Surrogate-model predictions

estimated HSE06 gives migration of the indium interstitial in zinc blende cadmium telluride (space group F-43m) (3+ charge state) a migration barrier of 1.05 eV.

surrogate HSE06 gives Y on Ga's site next to a vacancy of Ga in wurtzite GaN (space group P63mc) (remark: shallow levels aren't counted) a transition level above valence band (0/-1) of 1.46 eV.

surrogate HSE06 predicts that Al migration by the vacancy mechanism in C (space group Fd-3m) (diamond-cubic, on C's site, paired with a vacancy of C, charge +1) has a migration barrier of 8.66 eV.

surrogate HSE06 gives the Ca_Be–S_O pair in wurtzite beryllium oxide a binding energy (positive if they attract) (Ca_Be(+1) + S_O(+2) → Ca_Be–S_O(+3)) of 1.34 eV.

estimated HSE06 gives migration of the molybdenum interstitial in orthorhombic disilicon dinitride oxide (space group Cmc2_1) (1+ charge state) a migration barrier of 0.54 eV.

estimated HSE06 gives the Ag_Ti–Al_Ti pair in tetragonal strontium titanate (space group I4/mcm) a binding energy (positive if they attract) (Ag_Ti(0) + Al_Ti(-1) → Ag_Ti–Al_Ti(-1)) of 0.33 eV.

estimated HSE06 predicts that the Mg_Al–Na_Al pair in θ-alumina (space group C2/m) (remark: shallow levels aren't counted) has a transition level above valence band (+1/0) of 0.44 eV.

surrogate HSE06 predicts that In on Zr's site next to La on Zr's site in monoclinic ZrO2 (space group P21/c) (remark: shallow levels aren't counted) has a transition level above valence band (+1/0) of 0.41 eV.

surrogate r2SCAN gives K migration by the interstitial mechanism in InP (space group F-43m) (zinc-blende, charge +1) a migration barrier of 1.21 eV.

ML-HSE06 gives the Hf_B–P_B pair in boron nitride (space group F-43m) a binding energy (positive if they attract) (Hf_B(+1) + P_B(+1) → Hf_B–P_B(+2)) of -0.04 eV.

estimated HSE06 gives the Ga_Zn–Si_Zn pair in zinc blende ZnS a binding energy (positive if they attract) (Ga_Zn(+1) + Si_Zn(0) → Ga_Zn–Si_Zn(+1)) of 0.37 eV.

surrogate HSE06 predicts that the Mn_Ga–Mn_i pair in monoclinic gallium oxide has a binding energy (positive if they attract) (Mn_Ga(-1) + Mn_i(0) → Mn_Ga–Mn_i(-1)) of 0.54 eV.

ML-estimated HSE06 gives the In_Ga–Mn_i pair in cubic gallium arsenide (remark: shallow levels aren't counted) a transition level above valence band (+2/+1) of 0.33 eV.

surrogate HSE06 predicts that the B_Si–Pd_Si pair in 4H-silicon carbide (space group P6_3mc) (remark: shallow levels aren't counted) has a transition level above valence band (-2/-3) of 2.85 eV.

estimated r2SCAN predicts that migration of the Br_O–Va_O pair in zircon-type hafnium silicate (space group I4_1/amd) (1+ charge state) has a migration barrier of 4.08 eV.

estimated r2SCAN predicts that migration of the gold interstitial in orthorhombic yttrium fluoride (space group Pnma) (3+ charge state) has a migration barrier of 2.07 eV.